Rough figures, taken from calculations and perturbed at random

approximate HSE06 predicts that a complex of substitutional B on the Si site and P substituting for Si at nearest-neighbour separation in HfSiO4 [I41/amd] has a (+2/+1) level measured from the valence band maximum of 0.42 eV.

approximate HSE06 predicts that the 1NN complex of substitutional S on the Ge site with a single In atom replacing Ge in germanium has a neutral binding energy of 1.43 eV.

approximate HSE06 predicts that the H interstitial immediately neighbouring a single Al atom replacing Ti in rutile TiO2 (remark: sensitive to the host's soft mode) has a binding energy (positive if they attract) (between neutral defects) of 2.82 eV.

approximate HSE06 gives C occupying one Al site directly beside the V_O defect in alpha-Al2O3 [R-3c] (remark: C_Al–v_O can rearrange into a lower defect) a binding energy in the neutral charge state of 1.63 eV.

approximate HSE06 gives a nearest-neighbor pair of a Si atom occupying an Y site and F in place of one O atom in bixbyite Y2O3 a binding energy (positive if they attract) (F_O(0) + Si_Y(-1) → F_O–Si_Y(-1)) of 1.25 eV.

approximate HSE06 predicts that substitutional chlorine on the oxygen sublattice next to a nitrogen atom occupying an oxygen site in cuprite Cu2O (remark: Cl_O–N_O(-1) has rearranged away from the named sites; Cl_O–N_O can rearrange into a lower defect) has a (0/-1) level measured from the valence band maximum of 1.63 eV.

approximate HSE06 gives the Ga_Zr substitutional defect in the first coordination shell of Ge substituting for Zr in monoclinic ZrO2 [P21/c] an equilibrium binding energy at mid-gap of 0.11 eV.

approximate r2SCAN predicts that Ge_Au + V_Au complex in Au [Fm-3m] (fcc) has a diffusion barrier (in all three dimensions) of 0.29 eV.

approximate r2SCAN predicts that N migration by the interstitial mechanism in SiC [P63mc] (4H, charge 0, unpaired electrons: 1) has a long-range migration barrier (within the (0 0 1) plane) of 2.37 eV.

approximate HSE06 gives a nearest-neighbor pair of a H_i interstitial and barium on the hafnium site in monoclinic HfO2 a binding energy (positive if they attract) (Ba_Hf(-2) + H_i(+1) → Ba_Hf–H_i(-1)) of 1.13 eV.

approximate HSE06 predicts that N on the O site in quartz-type GeO2 (remark: the host may rearrange around N_O(+2)) has a location of ε(+2/+1) above the valence band edge of 1.48 eV.

approximate HSE06 gives scandium replacing a titanium atom beside substitutional sodium on the strontium sublattice in antiferrodistortive SrTiO3 (remark: sensitive to the host's soft mode; the perfect host can distort, which the reference lacks) a binding energy (Fermi level at mid-gap) of -0.07 eV.

approximate HSE06 gives a vacancy of O next to a vacancy of Si in α-quartz SiO2 an equilibrium binding energy at mid-gap of 5.14 eV.

approximate HSE06 gives the nearest-neighbour pair of the Si-on-Ga substitution and Si on the Ga sublattice in zinc-blende GaAs [F-43m] a binding energy (positive if they attract) (Si_Ga(+1) + Si_Ga(+1) → Si_Ga–Si_Ga(+2)) of -0.28 eV.

approximate HSE06 predicts that a single Zr atom replacing Al next to the V_Al defect in wurtzite AlN [P63mc] (remark: v_Al can rearrange into a lower defect) has an energy released by the reaction Zr_Al(+1) + v_Al(-2) → Zr_Al–v_Al(-1) of 1.84 eV.

approximate HSE06 predicts that Y at a La site beside Ge in place of one La atom in hexagonal La2O3 (remark: Ge_La–Y_La(-1) has rearranged away from the named sites; the host may rearrange around Ge_La–Y_La(-1)) has a location of ε(+1/-1) above the valence band edge of 2.92 eV.

approximate HSE06 gives F on S's site next to Se on S's site in 2H-MoS2 [P63/mmc] (remark: F_S–Se_S(-1) has its parts in two layers) a binding energy (positive if they attract) (F_S(-1) + Se_S(0) → F_S–Se_S(-1)) of 0.56 eV.

approximate HSE06 gives the nearest-neighbour configuration of a single Mg atom replacing Ga and S at a site normally held by O in monoclinic Ga2O3 a binding energy associated with Mg_Ga(-1) + S_O(0) → Mg_Ga–S_O(-1) of 0.04 eV.

approximate HSE06 gives F substituting for O paired with P at a Si site in sinoite (Si2N2O) (remark: some electrons of F_O–P_Si(-4) may be the host's own; F_O–P_Si(-4) may not be converged) a transition level above valence band (-2/-4) of 5.77 eV.

approximate HSE06 gives Si in place of one Ga atom paired with a N atom at an interstitial site in wurtzite GaN a neutral-state association energy of 2.24 eV.

approximate HSE06 predicts that the La_Hf-Ta_Hf complex in Hf0.5Zr0.5O2 in hafnia's polar orthorhombic form, with Hf and Zr in alternate (001) planes has a binding energy in the neutral charge state of 4.45 eV.

approximate r2SCAN predicts that migration of interstitial As in Y3Al5O12 [Ia-3d] (garnet, charge +3) has a migration barrier (along [1 1 1]) of 0.21 eV.

approximate HSE06 gives one Mg atom in place of a host B atom as a nearest neighbour of interstitial H in cubic BN a binding energy (positive if they attract) (Mg_B(-1) + H_i(+1) → Mg_B–H_i(0)) of 1.72 eV.

approximate HSE06 predicts that Ge on C's site next to Mg on C's site in diamond has a binding energy (positive if they attract) (Ge_C(0) + Mg_C(+1) → Ge_C–Mg_C(+1)) of 1.98 eV.

approximate HSE06 gives interstitial H atoms with charge +1 in zinc-blende GaSb a migration barrier (in all three dimensions) of 0.36 eV.

approximate HSE06 predicts that the V_O-V_Si complex in zircon, ZrSiO4 (remark: v_O–v_Si(+2) can rearrange into a lower defect; the host may rearrange around v_O–v_Si(+2); v_O–v_Si can rearrange into a lower defect; v_Si(0) can rearrange into a lower defect; the host may rearrange around v_Si(0); v_Si can rearrange into a lower defect) has a binding energy (positive if they attract) (Fermi level at the valence band's top) of 3.16 eV.

approximate HSE06 predicts that a complex of a Li atom occupying a Zn site and substitutional W on the In sublattice in InGaZnO4 [P2/m] (an ordered alloy) (remark: W_In(+3) may not be converged) has a binding energy (positive if they attract) (Li_Zn(-1) + W_In(+3) → Li_Zn–W_In(+2)) of 0.96 eV.

approximate HSE06 predicts that a Hf_Si substitution beside a carbon atom occupying a nitrogen site in β-Si3N4 has a binding energy in the neutral charge state of -0.82 eV.

approximate HSE06 gives a complex of a Zr_Sc substitution and an extra, interstitial H atom in cubic Sc2O3 [Ia-3] a binding energy (positive if they attract) (Zr_Sc(-1) + H_i(-1) → Zr_Sc–H_i(-2)) of -0.16 eV.

approximate HSE06 gives Mo occupying one In site directly beside Zr occupying one In site in cubic In2O3 a binding energy when E_F lies at mid-gap of -1.25 eV.

approximate r2SCAN gives the +3 state of diffusing N interstitials in LiTaO3 (rhombohedral) a migration barrier (within the (0 0 1) plane) of 1 eV.

approximate HSE06 gives the nearest-neighbour pair of a single F atom replacing O and In at a site normally held by Sn in rutile SnO2 an energy lowering upon pairing, F_O(+1) + In_Sn(-1) → F_O–In_Sn(0) of 0.76 eV.